Rough figures, taken from calculations and perturbed at random

Crystal & Symmetry & System & Method & Remark & Transition level above valence band (+1/0) [eV] \\
\hline
hafnia & Pca2$_1$ & substitutional Sr on the Hf site paired with substitutional Ti on the Hf site & approximate HSE & the host may rearrange around Sr_Hf–Ti_Hf(+1); the host may rearrange around Sr_Hf–Ti_Hf(0) & 0.41 \\